Compound, Method, Remark, Work of separation [J/m²]
half-Heusler VFeSb(110)/orthorhombic CaZrO3(010), ML-r²SCAN+rVV10, this method failed a lab check, 1.56